Estimates, from a fitted model

For each compound: ML-estimated volume per atom [Å³]; ML-estimated Debye characteristic temperature [kelvin]
Br3 Ce3 Fe1 | 29.7 170
C4 Cs2 F2 N4 O1 Pt1 [P6₁, no. 169] | 20.0 170
Ba1 Eu9 F34 Sn1 Tl3 | 15.15 260
Eu1 N1 O4 | 12.45 320
B2 Se6 Sn1 Sr1 | 24.2 200
H₈C₆I₄BrN₅ | 17.38 160
Br1 Sn1 | 32.2 140
NaAlSbO4F [C2/c] | 11.39 530
Cu3 Er1 F1 O8 Se2 | 12.93 350
cesium tungstate (Cs₂WO₄) | 23.1 150
Ba2CeNbO6 | 15.80 360
Hf1 Rb4 Se4 | 37.5 130
As2 H4 K1 Pt1 S9 | 20.1 210
Ag1 P1 S4 Sr1 | 23.0 250
Ca1 Ho2 In6 Se13 | 26.2 210
Au1 Cl3 Rb1 | 29.3 130
B₈P₂H₂₉CoC₆S | 9.57 330
La1.98Y0.02RuCoO6 | 12.32 360
Co5 In1 Rb3 | 28.7 150
Ce1 Cs1 Nb2 O7 [P4/mmm, no. 123] | 15.40 350
Cs1 Gd1 O6 Se2 | 18.09 230
CsNd2Tl3Te5 | 37.6 130
F11 H2 N2 O1 P3 | 12.69 220
Ba2 Ho1 O6 P1 | 14.05 440